Surrogate-model predictions

Pnma CoB(210) on I-42m Cu2CdGeSe4(001) / ML-estimated r2SCAN+rVV10 (remark: this method failed a lab check: work of separation) / work of separation: 1.4 J m-2
Pnma CaSnO3(010) on Fd-3m ZnAl2O4(110) / ML-estimated r2SCAN+rVV10 / work of separation: 1.6 J m-2
Cu₃TaS₄(110) with a CdF₂(110) overlayer / ML-estimated r2SCAN+rVV10 / work of separation: 0.8 J m-2
GeSb₂Te₄(0001) with a cubic GeTe(111) overlayer / ML-estimated r2SCAN+rVV10 / work of separation: 0.5 J m-2
NaCl(110) with a NbGa₃(001) overlayer / ML-estimated r2SCAN+rVV10 (remark: this method failed a lab check: work of separation) / work of separation: 0.6 J m-2
ScPd₃(100) with a Pb(100) overlayer / ML-estimated r2SCAN+rVV10 / work of separation: 2.4 J m-2
AuSn₄(010) with a PtCoO₂(11-20) overlayer / ML-estimated r2SCAN+rVV10 / work of separation: 1.7 J m-2
LuRh₂(111) with a hexagonal Co(0001) overlayer / ML-estimated r2SCAN+rVV10 / work of separation: 3.6 J m-2
Pd₃Sn(100) with a hexagonal Co(0001) overlayer / ML-estimated r2SCAN+rVV10 / work of separation: 3.4 J m-2
rhombohedral CuAlO₂(11-20) with a SmRh(111) overlayer / ML-estimated r2SCAN+rVV10 (remark: this method failed a lab check: work of separation) / work of separation: 2.1 J m-2
AlN(0001)A with a Mg(10-10) overlayer / ML-estimated r2SCAN+rVV10 (remark: this method failed a lab check: work of separation) / work of separation: 2.9 J m-2
Ni(110) with a LaPb₃(111) overlayer / ML-estimated r2SCAN+rVV10 / work of separation: 2.9 J m-2
HgPo(100) with a Hf(10-10) overlayer / ML-estimated r2SCAN+rVV10 / work of separation: 2.8 J m-2
HfMo₂(100) with an Au(111) overlayer / ML-estimated r2SCAN+rVV10 / work of separation: 3.9 J m-2
Ti(0001)/HfSi₂(111) (C49 structure) interface / ML-estimated r2SCAN+rVV10 (remark: this method has passed no lab check, and failed one on pairs that react) / work of separation: 4.3 J m-2
Sr₂Nb₂O₇(010) with a Li₂Te(111) overlayer / ML-estimated r2SCAN+rVV10 / work of separation: 0.7 J m-2